Rough figures, taken from calculations and perturbed at random

Mg on Hf's site next to W on Hf's site in monoclinic HfO2 (P21/c) was studied in approximate HSE06 (remark: the host may rearrange around Mg_Hf–W_Hf(+2)), where its distance of the +2/0 level below the conduction band equals 5.14 eV.